A fitted model's guesses for possibly hypothetical materials.

compound & method & remark & result \\
\hline
Ga$_{0.6875}$In$_{0.3125}$P/In$_{0.25}$Ga$_{0.75}$As$_{0.5}$P$_{0.5}$ heterostructure, pseudomorphic on GaAs(110) & ML-HSE06 + spin-orbit coupling & this method failed a lab check & E$_v$(In$_{0.3125}$Ga$_{0.6875}$P) - E$_v$(In$_{0.25}$Ga$_{0.75}$As$_{0.5}$P$_{0.5}$) -0.23 eV \\
GaAs/Al0.125Ga0.875As0.75Sb0.25 on Al0.4375Ga0.5625P(001) & ML-HSE06 + spin-orbit coupling & this method failed a lab check & E$_v$(GaAs) - E$_v$(Al$_{0.125}$Ga$_{0.875}$As$_{0.75}$Sb$_{0.25}$) -0.35 eV \\
Ge$_{0.875}$Si$_{0.125}$/Ge heterostructure, pseudomorphic on Si$_{0.71875}$Ge$_{0.28125}$(001) & ML-HSE06 + spin-orbit coupling & this method failed a lab check & E$_v$(Si$_{0.125}$Ge$_{0.875}$) - E$_v$(Ge) -0.14 eV \\
Al$_{0.5}$In$_{0.5}$As/In$_{0.625}$Al$_{0.375}$As$_{0.75}$P$_{0.25}$ heterostructure, pseudomorphic on InP(110) & ML-HSE06 + spin-orbit coupling & this method failed a lab check & E$_v$(In$_{0.5}$Al$_{0.5}$As) - E$_v$(In$_{0.625}$Al$_{0.375}$As$_{0.75}$P$_{0.25}$) 0.01 eV \\
AlSb$_{0.75}$As$_{0.25}$/InAs heterostructure, pseudomorphic on Si(001) & ML-HSE06 + spin-orbit coupling & this method failed a lab check & E$_v$(AlAs$_{0.25}$Sb$_{0.75}$) - E$_v$(InAs) 0.18 eV \\
GaAs0.8125Sb0.1875/In0.3125Al0.6875P on InP(110) & ML-HSE06 + spin-orbit coupling & this method failed a lab check & E$_v$(GaAs$_{0.8125}$Sb$_{0.1875}$) - E$_v$(In$_{0.3125}$Al$_{0.6875}$P) 0.84 eV \\
AlP$_{0.5625}$As$_{0.4375}$/In$_{0.125}$Al$_{0.375}$Ga$_{0.5}$P heterostructure, pseudomorphic on GaAs(110) & ML-HSE06 + spin-orbit coupling & this method failed a lab check & E$_v$(AlAs$_{0.4375}$P$_{0.5625}$) - E$_v$(In$_{0.125}$Al$_{0.375}$Ga$_{0.5}$P) -0.17 eV \\
InP/Ga$_{0.6875}$In$_{0.3125}$As heterostructure, pseudomorphic on ZnS$_{0.0625}$Te$_{0.9375}$(001) & ML-HSE06 + spin-orbit coupling & this method failed a lab check & E$_v$(InP) - E$_v$(In$_{0.3125}$Ga$_{0.6875}$As) -0.49 eV \\